Task: estimate the ML-r2SCAN+rVV10 result for amorphous La2O3-doped In2O3 (20 mol% La2O3) (remark: a learned potential made the glass).
Answer: formation energy -2.17 eV per atom

Q: What does ML-r2SCAN meta-GGA give for the (001) surface of Hg2O7Te2 [P-1]?
A: The γ_surf is 0.40 J/m^2.

Task: estimate the ML-r2SCAN meta-GGA result for amorphous As46Ge14Te40 (remark: a learned potential made the glass).
Answer: zero-frequency dielectric constant 20.2

Q: What does ML-GW (G₀W₀@r2SCAN) give for AuSbSe4 [P-1]?
A: The estimated E_g is 1.01 eV.

Q: What does ML-r2SCAN+rVV10 give for BaCl6LiSb [P312]?
A: The effective mass of a hole (m*_h) is 5.6 mₑ.

Task: estimate the ML-r2SCAN meta-GGA result for Cu alloyed with Bi (T = 750 K).
Answer: free energy of grain boundary segregation -1.02 eV

Q: What does ML-r2SCAN+rVV10 give for a tetragonal Co2B (110)/orthorhombic Y3TaO7 (110) junction (remark: this method failed a lab check)?
A: The interface separation energy is 2.01 J/m^2.

Q: What does ML-r2SCAN meta-GGA give for BrHoMoO4 [P2_1/c]?
A: The effective mass of a hole (m*_h) is 1.16 mₑ.

Q: What does ML-r2SCAN+rVV10 give for amorphous La63Y18Hf12Zr7 oxide (remark: a learned potential made the glass)?
A: The formation energy is -3.73 eV per atom.

Task: estimate the ML-r2SCAN with HSE06 band edges result for a Cu vacancy (V_Cu) in AlCuS2 [P-4m2] (remark: further charges may be stable).
Answer: acceptor ionization energy (0/-1) 0.19 eV

Task: estimate the ML-DFT (PBEsol) result for ErCo12B6 [R-3m].
Answer: G-modulus 130 GPa

Q: What does ML-r2SCAN meta-GGA give for AsGaMg3O13S3 [P-1]?
A: The effective mass of a hole (m*_h) is 7.4 mₑ.

Q: What does an ML model of a learned potential give for amorphous Ge49As19Se32?
A: The density (d) is 4.73 g/cm3.

Task: estimate the ML-r2SCAN+rVV10 result for C5H4MgN3O [Pnma].
Answer: effective mass of a hole (m*_h) 5.7 mₑ

Task: estimate the ML-r2SCAN+rVV10 result for CaGeSi [C2/m].
Answer: estimated E_g 0.00 eV

Task: estimate the ML-r2SCAN meta-GGA result for B8Ba4Ga2I3NaO18 [P4_2nm].
Answer: effective mass of a hole (m*_h) 1.37 mₑ

Task: estimate the ML-r2SCAN meta-GGA result for a PtSn2/CdTe (001) Schottky contact.
Answer: interface energy 0.64 J/m^2

Task: estimate the ML-DFT (PBEsol) result for CrNbSn [P-62m].
Answer: estimated E_g 0.00 eV

Task: estimate the ML-r2SCAN with HSE06's shift result for amorphous Si54B40Zr6 oxide (remark: a learned potential made the glass; this method failed a lab check).
Answer: estimated Tauc gap 6.48 eV

Task: estimate the ML-r2SCAN meta-GGA result for a Pt3Ga/diamond (110) Schottky contact.
Answer: interface energy 4.16 J/m^2

Q: What does ML-r2SCAN meta-GGA give for the (112) surface of C2Ni3Ta6V3 [Imm2]?
A: The γ_surf is 2.95 J/m^2.

Q: What does ML-r2SCAN+rVV10 with HSE06 band edges give for rhombohedral CdCl2 (0001) grown on rhombohedral AgScO2 (0001)?
A: The valence band lineup (CdCl2 measured from AgScO2) is -4.12 eV.

Q: What does ML-r2SCAN meta-GGA give for AlAsGe2In2Li2 [Cmc2_1]?
A: The static ε_r is 22.1.

Q: What does ML-r2SCAN+rVV10 with HSE06 band edges give for a Sr substitutional on Ag (Sr_Ag) in ordered AgAlTe1.5Se0.5 [C2] (growth conditions most conducive to defect formation) (remark: further charges may be stable)?
A: The midgap formation energy is 1.83 eV.

Task: estimate the ML-RPBE result for the (001) surface of GeO5Ru2 [I4_1/amd].
Answer: RPBE ΔE_ads(*N) 1.18 eV

Q: What does ML-r2SCAN meta-GGA give for Ca2NiZn6 [P63mc]?
A: The ω_p is 4.12 eV.

Task: estimate the ML-HSE06 + SOC result for the InxGa1−xSb (x = 0.6875)/AlSb heterojunction grown on GaSb(001) (remark: this method failed a lab check).
Answer: conduction band lineup (AlSb measured from In0.6875Ga0.3125Sb) 0.64 eV

Q: What does ML-r2SCAN meta-GGA give for Sc at infinite dilution in Ag [P6_3/mmc]?
A: The E_sol relative to the pure solute element is -0.44 eV.

Q: What does ML-r2SCAN meta-GGA give for the a-SiO2/a-HfO2 heterostructure with a ternary oxide interlayer of 50 cation% La and 50 cation% Zr (remark: a learned potential made the glass; this method failed a lab check; the HfO2 is largely crystalline)?
A: The V_t shift is -0.400 V.

Q: What does ML-r2SCAN+rVV10 give for a neutral Sc vacancy in ScAs [P63/mmc] (Sc-rich)?
A: The ΔE_f is 5.38 eV.

Q: What does ML-r2SCAN, quasi-harmonic to first order give for Ni3Fe13 [P4/mmm]?
A: The r²SCAN orientation-averaged coefficient of linear thermal expansion at 300 K is 11.5 ×10⁻⁶ K⁻¹.

Q: What does ML-r2SCAN meta-GGA give for RuTa on HfSiO4, interfacial oxygen 4.5 nm⁻² (remark: a learned potential made the glass)?
A: The unrelaxed work of separation is 1.85 J/m^2.